| crystal | symmetry | case | method | remark | result |
|---|---|---|---|---|---|
| silicon (Si) | No. 227 | hydrogen interstitial (H$_{i}$) | ML-r²SCAN with HSE06 band edges | further charges may be stable | transition level above valence band (+1/0) 0.76 eV |
| C2/c Bi2Se3O10(110) on R-3c GaF3(01-12) | - | - | ML-r²SCAN+rVV10 with HSE06 band edges | - | valence offset (film less substrate) 3.49 eV |